Properties predicted by machine learning for known or invented materials

| formula | functional | remark | electron injection barrier [eV] |
|---|---|---|---|
| Hf3AlN(001) contact on CsS(010) | ML-r2SCAN+rVV10 with HSE06 band edges | this method failed a lab check | 1.45 |